Values estimated by a neural network for real and hypothetical materials (not simulated directly)

With ML-HSE06, we obtain for LaAsSe3 (P21/m) an electronic permittivity of 10.9.

With ML-r2SCAN, we obtain for orthorhombic ordered Ga0.5Al0.5Te0.5Se0.5 (I212121, no. 24) an electronic permittivity by r2SCAN of 7.80.

With ML-r2SCAN, we obtain for hexagonal BaSnTi3O9 (P-6c2, no. 188) an electronic permittivity of 4.40.

With ML-HSE06, we obtain for trigonal Cs2GeSe3 (P3m1, no. 156) an electronic permittivity of 3.89.

With ML-r2SCAN, we obtain for trigonal SrAg2SnS4 (P3221, no. 154) an electronic permittivity of 6.16.

With ML-r2SCAN, we obtain for orthorhombic Ra2GaAsS5 (Pnma, no. 62) an electronic permittivity by r2SCAN of 4.97.

With ML-HSE06, we obtain for Sm2Ti2O7 (P21) an electronic permittivity of 4.77.

With ML-HSE06, we obtain for trigonal GeC (germanium carbide) (P3m1, no. 156) an electronic permittivity of 6.98.

Calculations on orthorhombic K2CuO2 (Pbcn, no. 60) with ML-r2SCAN yield an electronic permittivity of 3.44.

Calculations on CaSrF4 (I41/amd) with ML-HSE06 yield an electronic permittivity of 2.12.

With ML-r2SCAN, we obtain for monoclinic KPbBP2O8 (Cc, no. 9) an electronic permittivity of 2.92.

Calculations on orthorhombic Cs2AgTaS4 (Fddd, no. 70) with ML-r2SCAN yield an electronic permittivity by r2SCAN of 3.71.